## VZnGaCo3 (Pmmm)
ML-r2SCAN results
elastic constant (C12): 127 GPa

## tetragonal Ba2Sr4Y3In3Te12 (I4/mcm)
ML-r2SCAN+rVV10 results
elastic constant (C12): 24 GPa